# Output of a DFT surrogate for known or invented materials (not first-principles results)

crystal, symmetry, theory, reflectance trough wavelength [nm]
Rh1 Sb2 Sr1, P4/nmm, ML-r2SCAN+rVV10, 425
Ga8 Mo2 Ni4 Sr3 Zr2, P3m1, ML-DFT (r2SCAN), 514